{"compound": "orthorhombic Rh5 Ru1 Y6", "space_group": "Cmmm, no. 65", "system": "(100) surface", "method": "ML-r²SCAN", "E_vac − E_F [eV]": 3.60}
{"compound": "PdBi", "space_group": "P63/mmc", "system": "(20-21) surface", "method": "ML-r²SCAN+rVV10", "E_vac − E_F [eV]": 4.38}
{"compound": "Ca2Cr2N3", "space_group": "C2/m", "system": "(10-1) surface", "method": "ML-GGA-PBEsol", "E_vac − E_F [eV]": 2.94}
{"compound": "monoclinic Ce1 Pu2 Ru2", "space_group": "C2/c, no. 15", "system": "(111̄) surface", "method": "ML-r²SCAN", "E_vac − E_F [eV]": 2.88}
{"compound": "cubic Nb1 Re2 Ta1", "space_group": "Fm3̄m, no. 225", "system": "(110) surface", "method": "ML-r²SCAN", "E_vac − E_F [eV]": 4.71}
{"compound": "orthorhombic La1 Pt1", "space_group": "Cmcm, no. 63", "system": "(001) surface", "method": "ML-r²SCAN+rVV10", "E_vac − E_F [eV]": 3.06}
{"compound": "tetragonal stannic sulfide", "space_group": "P4₂/mnm, no. 136", "system": "(110) surface", "method": "ML-GGA-PBEsol", "E_vac − E_F [eV]": 5.89}
{"compound": "V7W2Mo2", "space_group": "C2/m", "system": "(011) surface", "method": "ML-r²SCAN", "E_vac − E_F [eV]": 3.94}
{"compound": "rhombohedral La1 Lu1 Sb2", "space_group": "R3̄m, no. 166", "system": "(101̄4) surface", "method": "ML-r²SCAN", "E_vac − E_F [eV]": 3.97}
{"compound": "orthorhombic Fe3 Si5 Y2", "space_group": "Ibam, no. 72", "system": "(101) surface", "method": "ML-r²SCAN", "E_vac − E_F [eV]": 4.06}
{"compound": "CaCuIn", "space_group": "Pnma", "system": "(103) surface", "method": "ML-r²SCAN+rVV10", "E_vac − E_F [eV]": 3.44}
{"compound": "orthorhombic As1 Hf2 Zr1", "space_group": "Cmcm, no. 63", "system": "(041) surface", "method": "ML-r²SCAN", "E_vac − E_F [eV]": 3.81}
{"compound": "AuTl2Sn3", "space_group": "P-3m1", "system": "(0001) surface", "method": "ML-r²SCAN", "E_vac − E_F [eV]": 3.80}
{"compound": "orthorhombic Ge7 Zr1", "space_group": "Pmma, no. 51", "system": "(001) surface", "method": "ML-r²SCAN", "E_vac − E_F [eV]": 4.65}
{"compound": "cubic Ca1 N1 Pd3", "space_group": "Pm3̄m, no. 221", "system": "(100) surface", "method": "ML-r²SCAN", "E_vac − E_F [eV]": 3.88}
{"compound": "LaTiSi", "space_group": "P4/nmm", "system": "(113) surface", "method": "ML-r²SCAN", "E_vac − E_F [eV]": 3.14}